A fitted model's guesses for known or invented materials (not calculations):

crystal & functional & remark & result \\
\hline
trigonal Ag2BaS2(0001) covered by tetragonal zirconia(001) & ML-r2SCAN+rVV10 with HSE06 band edges & - & valence band offset Ev(ZrO2) − Ev(Ag2BaS2) -3.30 eV \\
amorphous Al74Zr26 oxynitride with 50% N & ML-r2SCAN+rVV10 & a learned potential made the glass & density (d) 3.90 g cm⁻³ \\